Q: What does ML-r²SCAN give for tetragonal NbSbO₄ (space group I4₁/a)?
A: The electron effective mass m* is 1.75 m₀.

Task: estimate the ML-r²SCAN+U result for CaCo12PbF28 (space group P-62m).
Answer: electron effective mass m* 24.9 m₀

Task: estimate the ML-r²SCAN+rVV10 result for tetragonal BiBa₄Te₂Cl (space group I4/mmm).
Answer: electron effective mass m* 0.35 m₀

Task: estimate the ML-r²SCAN result for tetragonal W₄YNa₅O₁₆ (space group I4₁/a).
Answer: electron effective mass m* 5.0 m₀

Q: What does ML-r²SCAN give for rhombohedral SnIn₃Na₃S₈ (space group R3̄m)?
A: The electron effective mass m* is 0.48 m₀.

Q: What does ML-r²SCAN give for triclinic NbBeTi₂Sc₂AcO₁₂ (space group P1̄)?
A: The electron effective mass m* is 5.0 m₀.

Q: What does ML-r²SCAN give for tetragonal IrRb₄O₄ (space group I4/m)?
A: The electron effective mass m* is 20.1 m₀.

Task: estimate the ML-r²SCAN+rVV10 result for Sr2SnAsP (space group P21/m).
Answer: electron effective mass m* 0.29 m₀